Estimates for ideal, clean interfaces

Calculations on Dy(10-11) (P63/mmc) on Na(110) (Im-3m) with surrogate r2SCAN+rVV10 yield a separation work of 0.95 J/m².

With surrogate r2SCAN+rVV10, we obtain for Fe3Si(111) (Fm-3m) on KAuO2(001) (Pmmm) (remark: this method failed a lab check: work of separation) a separation work of 0.34 J/m².

With surrogate r2SCAN+rVV10, we obtain for Pm-3m YbIn(100) on Cmcm ZrSi2(010) a separation work of 3.06 J/m².

Calculations on ZrH2(112) (I4/mmm) on Zr9S2(001) (I41/amd) with surrogate r2SCAN+rVV10 yield a separation work of 2.75 J/m².

Calculations on SrO(100) (Fm-3m) on CuBSe2(110) (I-42d) with surrogate r2SCAN+rVV10 yield a separation work of 0.35 J/m².

Calculations on TaSe3(10-2) (P21/m) on Sr3SiO(100) (Pnma) with surrogate r2SCAN+rVV10 (remark: this method failed a lab check: work of separation) yield a separation work of 1.34 J/m².

With surrogate r2SCAN+rVV10, we obtain for Ti(0001) on AlN(11−20) (wurtzite structure) (remark: this method failed its lab check) an ideal work of separation (W_sep) of 2.95 J/m².

Calculations on CuAlS2(101) (I-42d) on K2PtS2(011) (Immm) with surrogate r2SCAN+rVV10 yield a separation work of 0.57 J/m².

With surrogate r2SCAN+rVV10, we obtain for ThTe(110) (Pm-3m) on Ti2N(110) (P42/mnm) a separation work of 2.41 J/m².

Calculations on WSi2(110) (I4/mmm) on Ti5Al2C3(0001) (R-3m) with surrogate r2SCAN+rVV10 yield a separation work of 4.77 J/m².

With surrogate r2SCAN+rVV10, we obtain for NbN(10-10) (P-6m2) on NbPd3(112) (I4/mmm) a separation work of 2.44 J/m².

With surrogate r2SCAN+rVV10, we obtain for NbTe2(10-1) (C2/m) on BaGeO3(001) (P212121) (remark: this method failed a lab check: work of separation) a separation work of 0.46 J/m².